Machine-learning estimates, not calculations

{"formula": "Ga1 In1 O4 Zn1", "sg": "P2/m", "case": "strontium-for-gallium substitution paired with a gallium-on-zinc antisite, an ordered alloy", "xc": "ML-estimated HSE06 hybrid DFT", "binding energy Eb ((Ga_{Zn}–Sr_{Ga})^× from Ga_{Zn}^• + Sr_{Ga}′, energy released on pairing) [eV]": 0.4}
{"formula": "ferroelectric orthorhombic HfO2", "case": "nitrogen in an interstitial position paired with an arsenic-for-hafnium substitution", "xc": "ML-estimated HSE06 hybrid DFT", "binding energy Eb ((As_{Hf}–N_{i})′′′′ from As_{Hf}′′′ + N_{i}′, energy released on pairing) [eV]": 0.23}
{"formula": "corundum (Al2O3)", "case": "chromium in an interstitial position paired with a carbon-for-oxygen substitution", "xc": "ML-HSE06 hybrid DFT", "binding energy Eb ((C_{O}–Cr_{i})′ from C_{O}′ + Cr_{i}^×, energy released on pairing) [eV]": 2.25}
{"formula": "α-quartz SiO2", "sg": "P3221", "case": "P on Si's site next to interstitial vanadium (V, which isn't a vacancy)", "xc": "ML-predicted HSE06 hybrid DFT", "binding energy Eb ((P_{Si}–vanadium_{i})′′ from P_{Si}′ + vanadium_{i}′, energy released on pairing) [eV]": 0.78}
{"formula": "3C-SiC", "sg": "F-43m", "case": "chlorine-for-carbon substitution paired with a chlorine-for-carbon substitution", "xc": "ML-HSE06 hybrid DFT", "binding energy Eb (EF at midgap, energy released on pairing) [eV]": -1.51}
{"formula": "Se1 Zn1", "case": "diffusion of interstitial platinum, 2+ charge state", "xc": "ML-HSE06 hybrid DFT", "migration barrier [eV]": 0.89}
{"formula": "β-Ga2O3", "sg": "C2/m", "case": "cobalt in an interstitial position paired with an oxygen-site vacancy", "xc": "ML-estimated HSE06 hybrid DFT", "binding energy Eb ((V_{O}–Co_{i})^•••• from V_{O}^•• + Co_{i}^••, energy released on pairing) [eV]": -1.26}
{"formula": "Al1 N1", "case": "lithium in an interstitial position paired with a manganese-for-aluminum substitution", "xc": "ML-predicted HSE06 hybrid DFT", "binding energy Eb (EF at the VBM, energy released on pairing) [eV]": -1.07}
{"formula": "hexagonal La2O3", "sg": "P-3m1", "case": "vacancy of O next to interstitial C", "xc": "ML-predicted HSE06 hybrid DFT", "remark": "shallow levels aren't counted", "E(1-/2-) - E_VBM [eV]": 4.73}
{"formula": "Ga1 N1", "case": "chlorine in an interstitial position paired with a lanthanum-for-gallium substitution", "xc": "ML-predicted HSE06 hybrid DFT", "remark": "shallow levels aren't counted", "E(1+/0) - E_VBM [eV]": 2.33}
{"formula": "Ga1 P1", "case": "diffusion of interstitial fluorine, 1+ charge state", "xc": "ML-predicted r2SCAN meta-GGA", "migration barrier [eV]": 1.45}
{"formula": "ZnO", "sg": "P63mc", "case": "Nb migration by the vacancy mechanism, wurtzite, on Zn's site, paired with a vacancy of Zn, charge +1", "xc": "surrogate r2SCAN meta-GGA", "migration barrier [eV]": 1.78}
{"formula": "zircon (ZrSiO4)", "case": "zirconium-on-silicon antisite paired with a magnesium-for-zirconium substitution", "xc": "ML-predicted HSE06 hybrid DFT", "binding energy Eb (neutral defects, energy released on pairing) [eV]": 0.67}
{"formula": "B1 N1", "sg": "F-43m", "case": "diffusion of interstitial gold, zinc-blende, 1+ charge state", "xc": "ML-predicted HSE06 hybrid DFT", "migration barrier [eV]": 1.67}
{"formula": "Si", "case": "manganese in an interstitial position paired with substitutional aluminum", "xc": "surrogate HSE06 hybrid DFT", "binding energy Eb ((Al_{Si}–Mn_{i})^× from Al_{Si}′ + Mn_{i}^•, energy released on pairing) [eV]": 0.73}
{"formula": "c-In2O3", "case": "nitrogen in an interstitial position paired with a tin-for-indium substitution", "xc": "estimated HSE06 hybrid DFT", "binding energy Eb (EF at midgap, energy released on pairing) [eV]": -0.33}
{"formula": "As1 B1", "sg": "F-43m", "case": "diffusion of interstitial nitrogen, zinc-blende, neutral charge state", "xc": "surrogate r2SCAN meta-GGA", "migration barrier [eV]": 1.53}
{"formula": "tetragonal rutile SnO2", "case": "silicon-for-tin substitution paired with a beryllium-for-tin substitution", "xc": "ML-HSE06 hybrid DFT", "binding energy Eb (neutral defects, energy released on pairing) [eV]": 0.86}
{"formula": "ordered Hf0.5Zr0.5O2", "sg": "Pc", "case": "hydrogen in an interstitial position paired with a silicon-for-zirconium substitution, an ordered alloy", "xc": "ML-estimated HSE06 hybrid DFT", "remark": "shallow levels aren't counted", "E(1+/1-) - E_VBM [eV]": 3.71}
{"formula": "Mg1 O1", "case": "magnesium-on-oxygen antisite paired with a germanium-for-magnesium substitution", "xc": "ML-predicted HSE06 hybrid DFT", "remark": "shallow levels aren't counted", "E(0/1-) - E_VBM [eV]": 5.2}
{"formula": "Cu2O", "sg": "Pn-3m", "case": "Na on Cu's site next to interstitial Ni", "xc": "estimated HSE06 hybrid DFT", "binding energy Eb (EF at midgap, energy released on pairing) [eV]": 0.2}
{"formula": "sinoite (Si2N2O)", "case": "titanium-for-silicon substitution paired with a manganese-for-silicon substitution", "xc": "surrogate HSE06 hybrid DFT", "binding energy Eb ((Mn_{Si}–Ti_{Si})′′ from Mn_{Si}′′ + Ti_{Si}^×, energy released on pairing) [eV]": 0.42}
{"formula": "beta-Si3N4", "case": "silicon-on-nitrogen antisite paired with a beryllium-for-silicon substitution", "xc": "ML-HSE06 hybrid DFT", "remark": "shallow levels aren't counted", "E(1+/0) - E_VBM [eV]": 2.53}
{"formula": "alpha-SnO", "case": "magnesium-for-tin substitution paired with a lithium-for-tin substitution", "xc": "estimated HSE06 hybrid DFT", "binding energy Eb (neutral defects, energy released on pairing) [eV]": 0.16}
{"formula": "zircon-type HfSiO4", "case": "strontium-for-silicon substitution paired with a chlorine-for-oxygen substitution", "xc": "surrogate HSE06 hybrid DFT", "remark": "shallow levels aren't counted", "E(1-/3-) - E_VBM [eV]": 6.78}
{"formula": "monoclinic ZrO2", "sg": "P2_1/c", "case": "gallium-for-zirconium substitution paired with a carbon-for-zirconium substitution", "xc": "estimated HSE06 hybrid DFT", "binding energy Eb ((C_{Zr}–Ga_{Zr})^× from C_{Zr}^• + Ga_{Zr}′, energy released on pairing) [eV]": 0.92}
{"formula": "2H-MoS2", "case": "tungsten-for-molybdenum substitution paired with an iron-for-molybdenum substitution", "xc": "ML-predicted HSE06 hybrid DFT", "binding energy Eb ((Fe_{Mo}–W_{Mo})^× from Fe_{Mo}^× + W_{Mo}^×, energy released on pairing) [eV]": -0.16}
{"formula": "cubic diamond (C)", "case": "chromium in an interstitial position paired with substitutional boron", "xc": "estimated HSE06 hybrid DFT", "remark": "shallow levels aren't counted", "E(1+/0) - E_VBM [eV]": 3.09}
{"formula": "wurtzite BeO", "sg": "P6_3mc", "case": "silicon-for-oxygen substitution paired with a scandium-for-beryllium substitution", "xc": "estimated HSE06 hybrid DFT", "remark": "shallow levels aren't counted", "E(0/1-) - E_VBM [eV]": 4.57}
{"formula": "Ni1 Si1", "sg": "Pnma", "case": "vacancy-assisted diffusion of substitutional copper on silicon sites, orthorhombic", "xc": "estimated r2SCAN meta-GGA", "migration barrier [eV]": 1.65}
{"formula": "2H-WSe2", "sg": "P6_3/mmc", "case": "tantalum-for-tungsten substitution paired with a magnesium-for-tungsten substitution", "xc": "ML-estimated HSE06 hybrid DFT", "remark": "shallow levels aren't counted", "E(2-/3-) - E_VBM [eV]": 1.26}
{"formula": "Ca1 F2", "sg": "Fm-3m", "case": "diffusion of interstitial lutetium, fluorite-type, 1+ charge state", "xc": "ML-estimated HSE06 hybrid DFT", "migration barrier [eV]": 1.6}